crystal & functional & remark & work of separation W_sep [J/m²] \\
\hline
bilayer Ta2PtS6 & ML-r²SCAN+rVV10 & this method failed a lab check & 0.342 \\
bilayer CsHg5Cl11 & ML-r²SCAN+rVV10 & this method failed a lab check & 0.375 \\